Learned estimates of DFT results for materials that may not exist (not calculations):

[ML-HSE06+SOC] AlP/In0.6875Ga0.3125P on GaAs(001): estimated E_g(AlP) = 1.88 eV
[ML-HSE06+SOC] In0.75Al0.25P/Hg0.3125Cd0.1875Mg0.5Se interface grown on InP(001): estimated E_g(In0.75Al0.25P) = 1.79 eV
[ML-HSE06+SOC] In0.75Ga0.25As/GaAs on AlAs(001): estimated E_g(In0.75Ga0.25As) = 0.473 eV
[ML-HSE06+SOC] AlN/GaSb interface grown on GaN(10−10): estimated E_g(AlN) = 4.52 eV